{"formula": "NaBF4", "sg": "P2/c", "xc": "ML-DFT (r2SCAN)", "optical dielectric constant calculated with r2SCAN": 1.86}
{"formula": "Ba3 Cl1 H2 P1", "sg": "Pm", "xc": "ML-HSEsol", "electronic contribution to the dielectric constant": 4.82}
{"formula": "Ag2ZnGeS4", "sg": "Pc", "xc": "ML-hybrid DFT (HSE06)", "electronic contribution to the dielectric constant": 5.73}
{"formula": "C48H26S2", "sg": "C2", "xc": "ML-hybrid DFT (HSE06)", "electronic contribution to the dielectric constant": 3.63}
{"formula": "O4 P1 Si1", "sg": "Cmmm", "xc": "ML-PBEsol+U", "electronic contribution to the dielectric constant": 3.60}
{"formula": "GeS", "sg": "Pnma", "xc": "ML-r2SCAN and r2SCAN+rVV10", "electronic contribution to the dielectric constant": 10.9}
{"formula": "As3 Ge2 Mn2 P1", "sg": "C2", "xc": "ML-DFT (r2SCAN)", "optical dielectric constant calculated with r2SCAN": 13.6}
{"formula": "Ba1 O5 Se2", "sg": "C2/c", "xc": "ML-hybrid DFT (HSE06)", "electronic contribution to the dielectric constant": 3.08}